These calculated values have been blurred a little, so none is exact

approximate HSE06 gives the first-neighbour pair formed by a single Ga interstitial and As at a site normally held by N in wurtzite GaN (space group P63mc) a binding energy of the pair in charge state +1 of 0.9 eV. approximate HSE06 gives the nearest-neighbour configuration of the N_Si substitutional defect and an interstitial F atom in silicon a binding energy (Fermi level at mid-gap) of 2.09 eV. approximate HSE06 predicts that a complex of a Mg_Zr substitution and substitutional N on the O sublattice in monoclinic ZrO2 (space group P21/c) has an energy gain upon Mg_Zr(-2) + N_O(+2) → Mg_Zr–N_O(0) of 1.66 eV. approximate HSE06 gives the Li_Zn-V_Ga complex in InGaZnO4 (space group P2/m) (an ordered alloy) (remark: Li_Zn–v_Ga(-4) can rearrange into a lower defect; Li_Zn–v_Ga(-4) may not be converged; Li_Zn–v_Ga can rearrange into a lower defect; v_Ga can rearrange into a lower defect) a binding energy when E_F lies at the conduction band's bottom of -0.81 eV.